ML-r²SCAN+U predicts that a neutral Cd vacancy (VCd) in orthorhombic RaSrCaCdF8 in Cmc21 (Cd-rich limit) has a defect formation energy of 8.60 eV.
ML-DFT-r2SCAN gives a neutral O vacancy in Ca2HfO4 in C2/m (O-rich) a defect formation energy of 6.80 eV.
ML-DFT-r2SCAN gives a neutral Mn vacancy (VMn) in tetragonal Mn3CoAl4 in P4/mmm (Mn-rich limit) a defect formation energy of 1.29 eV.
ML-DFT-r2SCAN predicts that a neutral Sn vacancy in SnP2O7 in P21/c (Sn-rich) has a defect formation energy of 13.10 eV.
ML-DFT-r2SCAN predicts that a neutral N vacancy in YTiN2 in R-3m (N-rich) has a defect formation energy of 3.62 eV.
ML-DFT-r2SCAN gives a neutral Ta vacancy (VTa) in rhombohedral Ta3C2As2 in R-3m (Ta-rich limit) a defect formation energy of 4.20 eV.
ML-DFT-r2SCAN predicts that a neutral Ca vacancy (VCa) in orthorhombic Ca2In2O5 in Ima2 (Ca-rich limit) has a defect formation energy of 8.26 eV.
ML-DFT-r2SCAN predicts that a neutral C vacancy (VC) in cubic Zr3In4C6 in Fm-3m (C-rich limit) has a defect formation energy of -0.55 eV.
ML-r²SCAN+rVV10 gives a neutral O vacancy (VO) in monoclinic AlOBr2 in C2 (O-rich limit) a defect formation energy of 4.08 eV.
ML-DFT-r2SCAN gives a neutral Se vacancy (VSe) in orthorhombic YInOSe2 in Aem2 (Se-rich limit) a defect formation energy of 1.74 eV.
ML-DFT-r2SCAN predicts that a neutral Cr vacancy (VCr) in orthorhombic Ti8CrBi2 in Immm (Cr-rich limit) has a defect formation energy of 1.98 eV.
ML-DFT-r2SCAN gives a neutral Au vacancy in Au2B in P42/mnm (Au-rich) a defect formation energy of 0.61 eV.